compound & symmetry & case & functional & result \\
\hline
rhombohedral zinc phosphorus triselenide & R-3, No. 148 & - & ML-r2SCAN+rVV10 & isotopically pure average lattice thermal conductivity at 300 K (r2SCAN, BTE) 1.08 W/(m·K) \\
Bi7Ga16NbS32 & I4 & temperature: 300 & ML-r²SCAN & isotopically pure average lattice thermal conductivity at 300 K (r2SCAN, BTE) 1.40 W/(m·K) \\
monoclinic germanium antimonide & C2/m, No. 12 & - & ML-r2SCAN+D4 & isotopically pure average lattice thermal conductivity at 300 K (r2SCAN, BTE) 7.8 W/(m·K) \\
monoclinic magnesium silicon nitride & P2/c, No. 13 & temperature: 300 & ML-r²SCAN & isotopically pure average lattice thermal conductivity at 300 K (r2SCAN, BTE) 22.4 W/(m·K) \\
monoclinic Sr2CaPN & P21/m, No. 11 & at 300 K & ML-r²SCAN & lattice thermal conductivity κl in the absence of isotopic disorder 2.70 W/(m·K) \\
Li5Nb6O18 & P1 & at 300 K & ML-r²SCAN & lattice thermal conductivity κl in the absence of isotopic disorder 2.72 W/(m·K) \\
PbNd3Sn3LaO14 & C2/c & - & ML-r²SCAN & isotopically pure average lattice thermal conductivity at 300 K (r2SCAN, BTE) 2.88 W/(m·K) \\
monoclinic Ag2Cr2VS6 & C2/m, No. 12 & at 300 K & ML-r2SCAN+rVV10 & lattice thermal conductivity κl in the absence of isotopic disorder 3.8 W/(m·K) \\